Machine-learning estimates, not calculations

NdCd(100)/NaInSe$_2$(01-12) stack
functional: estimated r2SCAN+rVV10
remark: this method failed a lab check: work of separation
work of separation: 2.13 J/m²

Ta(110)/SrHg(110) stack
functional: estimated r2SCAN+rVV10
work of separation: 2.08 J/m²

YB$_6$(110)/VFeSb(110) stack
functional: estimated r2SCAN+rVV10
remark: this method failed a lab check: work of separation
work of separation: 3.67 J/m²

TaSi$_2$(10-10)/Y$_2$BiO$_2$(101) stack
functional: estimated r2SCAN+rVV10
work of separation: 1.64 J/m²

tetragonal YSi$_2$(001)/NiTe$_2$(0001) stack
functional: estimated r2SCAN+rVV10
work of separation: 0.65 J/m²

Ta$_4$N$_5$(100)/V(100) stack
functional: estimated r2SCAN+rVV10
work of separation: 4.75 J/m²

Pm-3m YZn(110) on P4/nmm CuMnAs(100)
functional: estimated r2SCAN+rVV10
work of separation: 2.3 J/m²

Co$_2$MnSi(110)/Na$_2$HgO$_2$(001) stack
functional: estimated r2SCAN+rVV10
remark: this method failed a lab check: work of separation
work of separation: 0.56 J/m²

Pnma ZrGe(110) on F-43m GaP(100)
functional: estimated r2SCAN+rVV10
remark: this method failed a lab check: work of separation
work of separation: 2.21 J/m²

Ag$_3$Sn(021)/CuSbS$_2$(001) stack
functional: estimated r2SCAN+rVV10
remark: this method failed a lab check: work of separation
work of separation: 0.71 J/m²

Sb(0001) on PtSi(210) (MnP structure)
functional: estimated r2SCAN+rVV10
remark: this method has passed no lab check, and failed one on pairs that react
work of separation: 0.84 J/m²

RhTe(10-10)/SrY$_2$O$_4$(100) stack
functional: estimated r2SCAN+rVV10
remark: this method failed a lab check: work of separation
work of separation: 0.46 J/m²